Calculated results with some random noise added

We ran approximate HSE06 on a hafnium–vacancy defect pair (Hf_{Al}–V_{N}) in AlN (aluminum nitride) and found that its binding energy (positive if they attract) (between neutral defects) is 2.73 eV.
When a silver–indium defect pair (Ag_{Zn}–In_{Zn}) in ZnO (zinc oxide) is calculated with approximate HSE06, the transition level below conduction band (+1/0) is 1.3 eV.
When an aluminum–fluorine defect pair (Al_{Mg}–F_{O}) in MgO (magnesium oxide) is calculated with approximate HSE06, the binding energy (positive if they attract) (between neutral defects) is 0.7 eV.
We ran approximate HSE06 on Ti on Hf's site next to interstitial H in monoclinic HfO2 (P21/c) and found that its binding energy (positive if they attract) (Ti_Hf(-1) + H_i(-1) → Ti_Hf–H_i(-2)) is 0.05 eV.